ML estimates for known or invented materials (not simulated directly):

AgNbO3/AgTa0.25Nb0.75O3 interface, strained to BiAlO3 (001) by an ML model of a dielectric-dependent hybrid + spin-orbit coupling (remark: this method failed a lab check) => valence band step from AgTa0.25Nb0.75O3 to AgNbO3 0.09 eV
AgGaSiO4 (space group I-4, tetragonal), (110) surface plane by ML-r2SCAN meta-GGA => surface energy 1.13 J m⁻²
silver-antimony-selenium glass (5 at.% Ag, 42 at.% Sb and 53 at.% Se) by ML-r2SCAN+rVV10 (remark: a learned potential made the glass) => ρ 5.45 g/cm^3
Ti4GaSi (space group I4/m) by ML-HSE06 hybrid DFT => estimated band-gap energy 0.00 eV
Pt(111)/Mo2C(110) by ML-r2SCAN+rVV10 (remark: this method failed a lab check) => W_sep 4.53 J m⁻²
Al-Sc-Si-Sr-O glass (cation ratio Al:Sc:Si:Sr = 61:25:8:6) by ML-r2SCAN meta-GGA (remark: a learned potential made the glass) => estimated energy gap including band tails 4.24 eV
cubic ZrC(100) with an orthorhombic perovskite BaPbO3(110) overlayer by ML-r2SCAN+rVV10 (remark: this method failed a lab check) => W_sep 2.50 J m⁻²
TaVAl (space group Amm2), (001) surface by ML-r2SCAN meta-GGA => surface energy 2.44 J m⁻²